Surrogate-model predictions

monoclinic HfO2, nearest-neighbor pair of Si substituting for O and Al on the Hf site / ML-predicted HSE06 / charge-neutral pair binding energy 4 eV
4H-SiC, Cl on C's site next to interstitial Li / ML-estimated HSE06 / binding energy (positive if they attract) (between neutral defects) 1.8 eV